| crystal | space group | theory | remark | result |
|---|---|---|---|---|
| PbZrO3/LaLuO3 on KTa0.25Sb0.75O3(001) | - | an ML model of a dielectric-dependent hybrid + spin-orbit coupling | this method failed a lab check | CBO (LaLuO3 − PbZrO3) 3.16 eV |
| glassy Te0.64As0.36 | - | ML-DFT-HSE06 | a learned potential made the glass | predicted bandgap without tail states 1.27 eV |
| VRh3 deposited on Ga2AsSb(001) | - | ML-r2SCAN with HSE06 band edges | this method failed a lab check | φ_Bn 0.22 eV |
| tetragonal Zr3SiN(100) surface | P4/mbm | ML-DFT-r2SCAN | - | work function 3.09 eV |
| orthorhombic TiV25C18(231) surface | Ibam | ML-DFT-r2SCAN | - | work function 4.01 eV |
| Mo7NiI12 | R-3 | ML-r2SCAN+rVV10 | - | formation enthalpy -0.36 eV per atom |
| cubic NiSi2(111) on orthorhombic Ga(111) | - | ML-r2SCAN+rVV10 | this method failed a lab check | ideal work of separation 1.74 J/m2 |
| trigonal ZnSiTeO6 | P-31c | ML-DFT-HSE06 | - | predicted band gap 4.60 eV |
| NiAu on a-HfO2 | - | ML-DFT-r2SCAN | a learned potential made the glass; this method failed a lab check | effective gate work function φ_m,eff 4.62 eV |
| glassy silicon aluminum strontium oxynitride (Si0.44Al0.43Sr0.13O1.064N0.394) | - | ML-DFT-r2SCAN | a learned potential made the glass | per-atom formation energy -2.52 eV per atom |
| monoclinic HfTe3(10-1) surface | P21/m | ML-DFT-r2SCAN | - | work function 4.80 eV |
| tetragonal Fe15MnP64 | P41 | ML-DFT-HSE06 | - | predicted band gap 1.08 eV |